Estimates only: a machine-learned model predicted what each named method would give, and no value below is a calculation or measurement. Some random noise has been added.

Using ML-estimated r²SCAN+rVV10, we find that the relaxed separation work (lower of the values for leaving the impurity on the film or on the substrate) for the Ir (111)/O-ended delafossite-type PtCoO2 (0001) interface with a sheet density of 8.3e14 H atoms per cm² (remark: this method has passed no lab check, and failed one on pairs that react) is 1.06 J/m^2.
Estimated separation energy per unit area (after relaxation, impurity kept on the side that minimizes the energy) for a film of Ag (001) on Al-ended 211 MAX-type Ti2AlN (0001) with 14.2 Mn atoms per square nanometre at the interface (remark: this method has passed no lab check, and failed one on pairs that react) (ML-estimated r²SCAN+rVV10): 2.8 J/m^2.
The table lists the ML-estimated hybrid DFT (HSE06) pair binding energy for neutral defects (energy cost of separating the pair) for the complex formed by ruthenium on the nitrogen site and a nitrogen-site vacancy in sinoite (Si2N2O) as 2.9 eV.
Using ML-estimated DFT (r2SCAN), we find that the best-site segregation energy (interface minus semiconductor interior) for one W atom in an interstitial position at the Zn (hcp)/Si (001) interface (remark: an idealized interface) is about -1.5 eV.
The short answer is that the ML-estimated hybrid DFT (HSE06) binding energy (isolated defects minus complex) for neutral pair from neutral constituents for Cu<sub>i</sub>–Au<sub>i</sub> in zincblende Si<sub>0.5</sub>Ge<sub>0.5</sub> (F-43m, no. 216, ordered alloy) is about 1.0 eV.
The ML-estimated DFT (r2SCAN) data give the interfacial segregation energy (energy at the preferred interface site, taking the semiconductor interior as zero) for one Zr atom in an interstitial position in the interfacial region of a-Al0.9Mg0.1O1.45/SiGe (001) (remark: an idealized interface; a learned potential made the glass) as -3.57 eV.
When a Re–Si defect pair (Re_Al–Si_O) in theta-aluminum(III) oxide is treated with ML-estimated hybrid DFT (HSE06), the binding energy (positive if they attract) (between neutral defects) is about 1.6 eV.
Estimated work of separation after relaxation for Ag (111)/ZrO2 (-111) (baddeleyite type) with Cl at a dose of 9.8e14 cm^-2 between film and substrate (remark: this method failed a lab check: a work of adhesion's change between two substrates) (ML-estimated r²SCAN+rVV10): 0.6 J/m^2.
ML-estimated hybrid DFT (HSE06) binding energy (positive if they attract) (between neutral defects) for the sulfur-oxygen pair (S_Ge–O_i) in Ge: 1.03 eV.
As for Zr at an interstitial site at the interface of Ge (111) with an overlayer of TiAl3 (remark: an idealized interface), the segregation energy (final minus initial energy as the dopant leaves the semiconductor interior for the best interface site) with ML-estimated DFT (r2SCAN) comes out at about -3.2 eV.
If you need the Eb (positive means attraction) for neutral defects for gallium replacing silicon adjacent to selenium replacing germanium (Ga_Si–Se_Ge) in zinc-blende SiGe (ordered alloy structure), ML-estimated hybrid DFT (HSE06) gives about 1.97 eV.
In ML-estimated hybrid DFT (HSE06), the incremental binding energy (separate cluster and interstitial minus the combined complex, all neutral) associated with Si containing an extra Al atom between lattice sites attached to a single Al2V defect is about 3.3 eV.
ML-estimated DFT (r2SCAN) puts the segregation energy (minimum dopant energy over interface sites minus its energy within the semiconductor) for In on a host lattice site placed at the ErBi-on-Si (111) interface (remark: an idealized interface) at -1.0 eV.
